A machine-learned model estimated all of the following values to approximate the stated functional; they are not calculations or measurements. Some random noise has been added.

At the ML-estimated HSE06 level, the pair binding energy (neutral charge states, negative if unbound) for the N interstitial as a nearest neighbour of interstitial H in germanium is 3.0 eV.
Entry for a film of Ru(0001) on tetragonal zirconia-type HfO2(001) with O at a dose of 2.6e14 cm^-2 at the interface (remark: this method failed a lab check: a work of adhesion's change between two substrates): ML-estimated r2SCAN+rVV10 work of separation (relaxed separated slabs minus the joined interface, per unit area, with the impurity on its preferred side) = 2.01 J/m².
The association energy (energy released on pairing, with all species neutral) that ML-estimated HSE06 assigns to La at a site normally held by Si with an empty Ge lattice site as its nearest neighbour in SiGe (F-43m) is 2.83 eV.
The interstitial binding energy (relative to the existing neutral cluster and a distant neutral interstitial, positive if bound) obtained with ML-estimated HSE06 for the complex formed when the N_i defect joins a dopant-vacancy complex of composition SnV in silicon is 3.3 eV.
Estimated pair binding strength (energy by which the neutral pair lies below its separate neutral constituents) for the 1NN complex of a single H atom replacing C with one Nb atom in place of a host C atom in diamond (ML-estimated HSE06): 9.41 eV.
Turning to Ta(110) on N-ended Ta2N(-12-11) (ε-Fe2N structure) with 1.1e15 H atoms per square centimetre where the two meet (remark: not checked against measurements), the ML-estimated r2SCAN relaxed adhesion energy (work per area to split the interface, minimized over which surface keeps the impurity) amounts to 2.9 J/m².
Density functional theory with ML-estimated r2SCAN+rVV10 puts the interfacial work of separation (both surfaces relaxed, impurity retained by the one that binds it more strongly) for the Cu3Au(111)-on-Co2Si-type Ni2Si(101) interface carrying 6.3 atoms/nm² of O (remark: this method has passed no lab check, and failed one on pairs that react) at 2.0 J/m².
Method: ML-estimated HSE06; property: pair binding energy (energy of the isolated neutral defects minus that of the neutral pair); structure: Sc occupying one Ge site immediately neighbouring Ni occupying one Ge site in SiGe, ordered as zinc blende (the real alloy is random); value: 0.7 eV.
The entry for W at an interstitial site where ScIr meets Si(110) (remark: an idealized interface) records the ML-estimated r2SCAN segregation energy (negative when the best interface site is more stable than a site inside the semiconductor) as -2.09 eV.
For a vacancy with three Ge on neighbouring lattice sites in silicon with interstitial Cr attached, ML-estimated HSE06 gives the trapping energy (energy released when the neutral cluster binds one more neutral interstitial) as 2.9 eV.
For one Re atom in place of a host Si atom adjacent to the C interstitial in Si, the binding energy (cost of moving the two defects far apart, all species neutral) at the ML-estimated HSE06 level of theory is about 2.24 eV.
We report the ML-estimated HSE06 defect-pair binding energy for interstitial W adjacent to Se on the Ge sublattice in germanium (remark: all defects neutral) as 1.4 eV.
ML-estimated r2SCAN predicts the segregation energy for an interface between Hf and Ge(110) containing one Co atom in an interstitial position (remark: an idealized interface) to be about -2.4 eV.
